# Values estimated by a neural network for real and hypothetical materials (not first-principles results)

tetragonal Y2PBr3 in I4_1/a | ML-r2SCAN+U shifted to the HSE06 gap | estimated E_onset − Eg 0.114 eV